Surrogate-model predictions

{"formula": "tetragonal CuInS2(110)/monoclinic Cu2GeSe3(010) interface", "xc": "ML-r2SCAN+rVV10", "work of separation (WoS) [J m⁻²]": 1.21}
{"formula": "P6/mmm TiB2(10-11) on Pnnm In4Se3(100)", "xc": "ML-r2SCAN+rVV10", "remark": "this method failed a lab check: work of separation", "work of separation (WoS) [J m⁻²]": 1.64}
{"formula": "TiC(001) (rock salt structure)/Zn(0001) interface", "xc": "ML-r2SCAN+rVV10", "remark": "this method has passed no lab check, and failed one on pairs that react", "interfacial cleavage energy [J m⁻²]": 1.79}
{"formula": "Pnnm CuSe2(010) on Pca21 HfO2(210)", "xc": "ML-r2SCAN+rVV10", "remark": "this method failed a lab check: work of separation", "work of separation (WoS) [J m⁻²]": 0.69}